ML-r²SCAN gives the (100) surface of Nb15CdB16 (Cmm2) a surface energy of 3.09 J/m2. ML-r²SCAN gives the (211) surface of SrBiRh2O6 (Pmn21) a surface energy of 1.19 J/m2. ML-r²SCAN predicts that a monoclinic LaIrO4(11-1) slab (P2_1/c, No. 14) has a surface energy of 1.02 J/m2. ML-r²SCAN gives an orthorhombic Ru2Rh7(101) slab (Fmmm, No. 69) a surface energy of 2.65 J/m2.